Machine-learning estimates, not calculations

| Compound | Functional | Remark | Work of separation [J/m²] |
|---|---|---|---|
| V(110) on SiC(11−20) (4H type) | ML-predicted r2SCAN+rVV10 | this method failed its lab check | 4.71 |